Estimated by a model fitted to DFT

Crystal & Functional & Remark & Work of separation [J/m²] \\
\hline
Zn(0001)/SiC(10−10) (4H type) interface & ML-predicted r2SCAN+rVV10 & this method failed its lab check & 2.01 \\
AlB₂(0001) on ZrTe₂(0001) & ML-predicted r2SCAN+rVV10 & - & 0.43 \\
Y₂C₃(110) on BaMoO₃(110) & ML-predicted r2SCAN+rVV10 & - & 2.43 \\
PmPo(100) on AlSb(100) & ML-predicted r2SCAN+rVV10 & this method failed a lab check: work of separation & 1.27 \\
AlB2-type YSi₂(10-10) on YbHg(100) & ML-predicted r2SCAN+rVV10 & - & 2.24 \\
YPtSb(100) on TaON(11-1) & ML-predicted r2SCAN+rVV10 & - & 1.29 \\
cubic NbN(100) on V₃Sn(100) & ML-predicted r2SCAN+rVV10 & - & 3.21 \\
VRh₃(100) on LuRh₂(100) & ML-predicted r2SCAN+rVV10 & - & 4.89 \\
K(110) on Bi(01-12) & ML-predicted r2SCAN+rVV10 & - & 0.77 \\
BaNbO₃(111) on K₃P(10-10) & ML-predicted r2SCAN+rVV10 & this method failed a lab check: work of separation & 1.17 \\
Pd₃Sn(111) on TiAl(001) & ML-predicted r2SCAN+rVV10 & - & 4.08 \\
Pd(001)/fluorite-type NiSi₂(110) interface & ML-predicted r2SCAN+rVV10 & this method has passed no lab check, and failed one on pairs that react & 4.12 \\
Fd-3m MgCu2(111) on R-3m HgIn(11-20) & ML-predicted r2SCAN+rVV10 & - & 2.03 \\
KLuS₂(0001) on Pb₂OClF(001) & ML-predicted r2SCAN+rVV10 & - & 0.29 \\
PmPo(100) on cubic BN(110) & ML-predicted r2SCAN+rVV10 & this method failed a lab check: work of separation & 0.74 \\
I41md NbAs(001) on P-3m1 Sm2O2S(0001) & ML-predicted r2SCAN+rVV10 & this method failed a lab check: work of separation & 2.51 \\
InGaSb₂(100) [zincblende (110)] on Ag₂SiO₃(011) & ML-predicted r2SCAN+rVV10 & - & 1.57 \\
Pm-3m CoGa(111) on P-1 Bi4O7(010) & ML-predicted r2SCAN+rVV10 & this method failed a lab check: work of separation & 1.71 \\
MgBr₂(0001) on BiTaO₄(010) & ML-predicted r2SCAN+rVV10 & - & 0.17 \\
MoB₂(10-14) on ZrTe₃(10-1) & ML-predicted r2SCAN+rVV10 & - & 1.37 \\
ThSe(100) on V₂AlC(10-10) & ML-predicted r2SCAN+rVV10 & - & 1.56 \\
W₂C(010) on Ag₃PO₄(110) & ML-predicted r2SCAN+rVV10 & this method failed a lab check: work of separation & 2.63 \\
In(110) on Ag₂GeS₃(110) & ML-predicted r2SCAN+rVV10 & this method failed a lab check: work of separation & 0.9 \\
Y₅Ge₃(10-10) on Ni₃Se₂(10-11) & ML-predicted r2SCAN+rVV10 & - & 2.37 \\
Ag(111) on Li₂Se(111) & ML-predicted r2SCAN+rVV10 & this method failed a lab check: work of separation & 0.57 \\
Ar(111) on Sr₂TiO₄(110) & ML-predicted r2SCAN+rVV10 & - & 0.15 \\
Ti₃Al(10-10) on Mg₂PN₃(100) & ML-predicted r2SCAN+rVV10 & this method failed a lab check: work of separation & 2 \\
Hf₅Ge₃(10-10) on Zn(10-10) & ML-predicted r2SCAN+rVV10 & - & 3.13 \\
V(110) on WSi₂(001) & ML-predicted r2SCAN+rVV10 & - & 4.8 \\
AlSb(110) on Sr₃BiN(100) & ML-predicted r2SCAN+rVV10 & - & 1.2 \\
F-43m InAs(100) on Fm-3m RbF(100) & ML-predicted r2SCAN+rVV10 & - & 0.37 \\
RuSi(100) on SiO₂(100) (I-42d) & ML-predicted r2SCAN+rVV10 & - & 2.11 \\